Estimates for ideal, clean interfaces

We ran ML-estimated r²SCAN+rVV10 on In(101)/VSi2(0001) (remark: this method has passed no lab check, and failed one on pairs that react) and found that its work of separation is 1.64 J m⁻². When Sr(001) on Cu2O(111) (cuprite structure) is calculated with ML-estimated r²SCAN+rVV10 (remark: this method failed a lab check: a work of adhesion's change between two substrates), the work of separation is 2.21 J m⁻². We ran ML-estimated r²SCAN+rVV10 on RuB2(110) (Pmmn)/Mg(10-11) (P63/mmc) and found that its work of separation is 2.61 J m⁻². When Pd3S(110) (Cmcm)/Be(0001) (P63/mmc) is calculated with ML-estimated r²SCAN+rVV10, the work of separation is 2.88 J m⁻². When Fe(110)/WB(112) is calculated with ML-estimated r²SCAN+rVV10 (remark: this method has passed no lab check, and failed one on pairs that react), the work of separation is 4.59 J m⁻². When Ta2C(0001) (P-3m1)/NaF(100) (Fm-3m) is calculated with ML-estimated r²SCAN+rVV10 (remark: this method failed a lab check: work of separation), the work of separation is 0.42 J m⁻². We ran ML-estimated r²SCAN+rVV10 on Co(10-11) (P63/mmc)/Cu(100) (Fm-3m) and found that its work of separation is 3.63 J m⁻². When Rh(111) (Fm-3m)/BAs(111)B (F-43m) is calculated with ML-estimated r²SCAN+rVV10 (remark: this method failed a lab check: work of separation), the work of separation is 3.35 J m⁻². We ran ML-estimated r²SCAN+rVV10 on Ag(111)/Mo2N(100) (remark: this method has passed no lab check, and failed one on pairs that react) and found that its work of separation is 2.25 J m⁻². When Pm-3m Sr3SnO(100) on C2/c LuNbO4(010) is calculated with ML-estimated r²SCAN+rVV10 (remark: this method failed a lab check: work of separation), the work of separation is 1.49 J m⁻². We ran ML-estimated r²SCAN+rVV10 on Pd4Se(001) (P-421c)/NaNO3(10-11) (R-3c) (remark: this method failed a lab check: work of separation) and found that its work of separation is 0.66 J m⁻². When Pm-3m SrHg(100) on P63mc MoN(10-10) is calculated with ML-estimated r²SCAN+rVV10, the work of separation is 2.11 J m⁻².